# Predictions of a model fitted to DFT for known or invented materials (not calculations)

Compound & Symmetry & System & Functional & Remark & (+/0) charge transition level above the VBM [eV] \\
\hline
Ca$_{3}$Ge$_{2}$O$_{7}$ & I4/mmm, tetragonal & Ca interstitial (Ca$_{i}$) & ML-r2SCAN with HSE06 band edges & further charges may be stable & 4.29 \\
strontium magnesium telluride (Sr$_{2}$MgTe$_{3}$) & Pnma, orthorhombic & Te vacancy (V$_{Te}$) & ML-r2SCAN with HSE06 band edges & further charges may be stable & 1.61 \\
Li2ScRhO4 & R-3m & interstitial Li & ML-HSE06 & further charges may be stable & 2.73 \\
Li$_{2}$B$_{3}$C$_{2}$N & Cmcm, orthorhombic & N interstitial (N$_{i}$) & ML-r2SCAN with HSE06 band edges & further charges may be stable & 0.27 \\
ZnGeO3 & R-3 & Cl on O's site & ML-r2SCAN with HSE06 band edges & further charges may be stable & 4.39 \\
strontium zinc palladium oxide (Sr$_{2}$ZnPdO$_{5}$) & Cmc2$_{1}$, orthorhombic & Zn vacancy (V$_{Zn}$) & ML-HSE06 & further charges may be stable & 0.63 \\
calcium magnesium tungstate & P2$_{1}$/c, monoclinic & Al-on-Mg substitution (Al$_{Mg}$) & ML-r2SCAN with HSE06 band edges & further charges may be stable & 4.10 \\
TlDySe2 & R-3m & Cl on Se's site & ML-r2SCAN+rVV10 with HSE06 band edges & further charges may be stable; 4f levels left out & 1.57 \\